A fitted model's guesses for real and hypothetical materials.

- LiS$_{2}$Sc [R$\bar{3}$m]: ML-r²SCAN+rVV10 predicted band gap E$_{g}$ 1.84 eV